Provenance: each value below was estimated by a machine-learned model emulating the named method, and none was calculated or measured. Some random noise has been added.

What does ML-estimated HSE06 give for the interstitial binding energy (relative to the existing neutral cluster and a distant neutral interstitial, positive if bound) of the defect in diamond-cubic Ge (Fd-3m) made by adding one N atom in an interstitial position to a single Mg4V defect? 4.32 eV.
The binding energy (> 0 is attractive) for neutral defects obtained with ML-estimated HSE06 for the Zr–Li complex (Zr_{i}–Li_{i}) in Ge is about 0.6 eV.
This section concerns the Sb2MgV cluster in diamond-cubic Ge, whose total binding energy (fully separated minus clustered, neutral charge states throughout) in ML-estimated HSE06 is 5.0 eV.
Based on ML-estimated HSE06, the binding energy of the added interstitial for the Hf interstitial added to a vacancy decorated with two In on adjacent substitutional sites in Ge (remark: all defects neutral) is estimated at 2.6 eV.
In this work, the pairing energy (neutral pair from neutral constituents, > 0 is attractive) for interstitial Nb next to interstitial Zr in diamond cubic Si (Fd-3m) at the ML-estimated HSE06 level is 1.1 eV.
In the ML-estimated HSE06 description of Ba_Ge–Pt_Ge in zinc-blende Si0.5Ge0.5 (ordered alloy), the binding energy (positive if they attract) (between neutral defects) is 1.0 eV.
Using ML-estimated HSE06, we find that the binding energy of the complex (positive = bound) for neutral pair from neutral constituents for a substitutional beryllium dopant next to a substitutional palladium dopant in Si (silicon) is 1.2 eV.
The predicted interstitial trapping energy for the defect in Si (silicon) made by adding one Sc atom in an interstitial position to the vacancy-dopant cluster Sb3V (remark: all defects neutral), using ML-estimated HSE06, is 2.5 eV.
ML-estimated HSE06 | a Cu_Si-F_Si pair in diamond cubic elemental silicon | binding energy (positive if they attract) (between neutral defects) | 2.6 eV
Our ML-estimated HSE06 estimate of the E_b (neutral pair from neutral constituents, energy cost of separating the pair) for a Ru–W defect pair (Ruᵢ–W_{Si}) in silicon-I is about 2.0 eV.
At the ML-estimated HSE06 level, the neutral-interstitial binding energy for Mn at an interstitial site trapped by a monovacancy with one Te substituted in its first shell in Ge is 3.4 eV.
At the ML-estimated HSE06 level, the overall binding energy for a single S3MgV defect in diamond-cubic Ge (Fd-3m) (remark: all defects neutral) is 7.37 eV.
The value we adopt for the ML-estimated HSE06 overall binding energy of a monovacancy with three S and one Mg substituted in its first shell in Ge (remark: all defects neutral) is about 7.94 eV.
Density functional theory with ML-estimated HSE06 puts the vacancy-dopant cluster binding energy (amount by which the neutral cluster lies below all its isolated neutral parts) for the vacancy-dopant cluster Sn3SeV in diamond cubic Si (Fd-3m) at 4.9 eV.
ML-estimated HSE06 binding energy Eb (neutral pair from neutral constituents, energy released on pairing) for substitutional Ni on the Si site adjacent to substitutional vanadium on the Ge site in zincblende SiGe (F-43m, an ordered alloy): 1.83 eV.
The entry for a hydrogen interstitial paired with beryllium at the silicon position (H_i–Be_Si) in zinc-blende Si0.5Ge0.5 (ordered alloy) records the ML-estimated HSE06 binding energy of the complex (neutral pair from neutral constituents, energy released on pairing) as 1.9 eV.
For a vacancy whose nearest neighbours include three Be and one Sb in silicon (Si) (remark: all defects neutral), the total cluster binding energy expected from ML-estimated HSE06 is 6.3 eV.
Using ML-estimated HSE06, we find that the Eb (positive = bound) for neutral pair from neutral constituents for silver at an interstitial site complexed with a tellurium substitutional (Ag(i)–Te(Si)) in diamond cubic silicon (Fd-3m) is 0.3 eV.
